Machine-learning estimates, not calculations

When Pb$_2$O$_3$(10$\bar{2}$) covered by tetragonal MoO$_2$(100) is calculated with ML-r2SCAN+rVV10 (remark: this method failed a lab check: work of separation), the work of separation is 0.37 J/m².
When Ce(001) on top of BaO(001) is calculated with ML-r2SCAN+rVV10 (remark: this method failed a lab check: a work of adhesion's change between two substrates), the work of separation is 1.15 J/m².
When P6222 CrSi2(10-10) on I-42d AgGaTe2(110) is calculated with ML-r2SCAN+rVV10, the work of separation is 1.7 J/m².
When BiGaO$_3$(001) covered by LuS(100) is calculated with ML-r2SCAN+rVV10 (remark: this method failed a lab check: work of separation), the work of separation is 1.42 J/m².
When CuRhO$_2$(01$\bar{1}$2) covered by SiC(110) [F$\bar{4}$3m] is calculated with ML-r2SCAN+rVV10, the work of separation is 3.31 J/m².
When P42/mnm TaO2(100) on R-3 CaPtF6(11-20) is calculated with ML-r2SCAN+rVV10 (remark: this method failed a lab check: work of separation), the work of separation is 2.39 J/m².
We ran ML-r2SCAN+rVV10 on P-62m TaN(10-10) on Fm-3m SrO(100) (remark: this method failed a lab check: work of separation) and found that its work of separation is 1.9 J/m².
When Mo(100) covered by BaPd(010) is calculated with ML-r2SCAN+rVV10, the work of separation is 2.07 J/m².